Surrogate-model predictions for possibly hypothetical materials (not first-principles results)

Hf3SbSi4Te [Cmcm] / ML-r²SCAN / modulus of elasticity in shear: 72 GPa
Be5Au/ZnTe(001) Schottky contact / ML-r²SCAN with HSE06 band edges (remark: this method failed a lab check) / n-type Schottky barrier height: 1.07 eV
N2Sr [C2/c], neutral point defect v(N), N-rich / ML-r²SCAN / formation enthalpy: 1.37 eV
glassy La2O3-SiO2-MgO (molar ratio 29:43.9:27.1) / ML-r²SCAN (remark: a learned potential made the glass) / predicted band gap (tail states included): 4.37 eV